Crystal, Symmetry, Theory, G [GPa]
SnGe2S3, "P21/m, #11", ML-r²SCAN+rVV10, 19.1
CaCu2F6, "Immm, #71", ML-r²SCAN+U, 31.8
Zr2P2O7, "C2/c, #15", ML-r²SCAN+U, 53
Zr3TaN4, "Cmmm, #65", ML-DFT-r2SCAN, 158
BaSc2(TeO3)4, P-1, ML-r²SCAN+U, 27.1
AcRhC2, "P41, #76", ML-DFT-HSE06, 59
AlIrO3, "C2/m, #12", ML-DFT-r2SCAN, 100
EuKSn, "P21/m, #11", ML-DFT-r2SCAN, 10.6
MgScO(BO3), "Pnma, #62", ML-r²SCAN+rVV10, 72
VInSi, "Fdd2, #43", ML-DFT-r2SCAN, 62
La5ZnGe3, "Imm2, #44", ML-DFT-r2SCAN, 27.9
AuGaAl, "P42/mmc, #131", ML-DFT-r2SCAN, 34.7